{"formula": "Nb₃InGaFe₁₄Co", "sg": "No. 123", "xc": "ML-r2SCAN", "elastic constant (C33) [GPa]": 214}
{"formula": "Rh₅Sn₃", "sg": "No. 55", "xc": "ML-r2SCAN", "elastic constant (C33) [GPa]": 277}
{"formula": "RhAl₄Ge", "sg": "No. 141", "xc": "ML-r2SCAN", "elastic constant (C33) [GPa]": 177}
{"formula": "Ho₅Tl₂Bi₂", "sg": "No. 64", "xc": "ML-r2SCAN", "elastic constant (C33) [GPa]": 97}
{"formula": "ScRhAl", "sg": "No. 62", "xc": "ML-r2SCAN", "elastic constant (C33) [GPa]": 180}
{"formula": "SrRu₂Ge₂B", "sg": "No. 123", "xc": "ML-r2SCAN", "elastic constant (C33) [GPa]": 173}
{"formula": "Ag2V3PdGa4", "sg": "P-4m2", "xc": "ML-r2SCAN", "elastic constant (C33) [GPa]": 159}
{"formula": "SrCd₂Si₂", "sg": "No. 139", "xc": "ML-r2SCAN", "elastic constant (C33) [GPa]": 121}
{"formula": "ordered CaNi₂Sb₁.₅P₀.₅", "sg": "No. 115", "xc": "ML-r2SCAN", "elastic constant (C33) [GPa]": 145}
{"formula": "SrH2Cl3F", "sg": "P21", "xc": "ML-r2SCAN", "elastic constant (C33) [GPa]": 36}
{"formula": "Nb₄Hg₆Te₉", "sg": "No. 164", "xc": "ML-r2SCAN+rVV10", "elastic constant (C33) [GPa]": 46}
{"formula": "ordered TaGe₀.₅Si₁.₅", "sg": "No. 129", "xc": "ML-r2SCAN", "elastic constant (C33) [GPa]": 377}
{"formula": "DyFI₂", "sg": "No. 194", "xc": "ML-r2SCAN+rVV10", "elastic constant (C33) [GPa]": 31}
{"formula": "Sc₄SiSbAu₇", "sg": "No. 187", "xc": "ML-r2SCAN", "elastic constant (C33) [GPa]": 145}
{"formula": "Ca₂PtSi", "sg": "No. 119", "xc": "ML-r2SCAN", "elastic constant (C33) [GPa]": 85}
{"formula": "Cd3La3Mg2", "sg": "Immm", "xc": "ML-r2SCAN", "elastic constant (C33) [GPa]": 66}
{"formula": "Ta₂ReTcH₈O₈", "sg": "No. 88", "xc": "ML-r2SCAN+rVV10", "elastic constant (C33) [GPa]": 149}
{"formula": "Ca₂NiPtZn", "sg": "No. 44", "xc": "ML-r2SCAN", "elastic constant (C33) [GPa]": 121}
{"formula": "YNiCuSi₂", "sg": "No. 119", "xc": "ML-r2SCAN", "elastic constant (C33) [GPa]": 237}
{"formula": "MgZn₄Hg₂SeS₆", "sg": "No. 134", "xc": "ML-r2SCAN+rVV10", "elastic constant (C33) [GPa]": 91}
{"formula": "Sr₄MnAs₄", "sg": "No. 137", "xc": "ML-r2SCAN+rVV10", "elastic constant (C33) [GPa]": 79}
{"formula": "NbFe₄S₈", "sg": "No. 166", "xc": "ML-r2SCAN", "elastic constant (C33) [GPa]": 99}
{"formula": "Ba6Mg3ZnCu14", "sg": "Immm", "xc": "ML-r2SCAN", "elastic constant (C33) [GPa]": 58}
{"formula": "orthorhombic gadolinium pyrosilicate", "sg": "No. 62", "xc": "ML-r2SCAN", "elastic constant (C33) [GPa]": 209}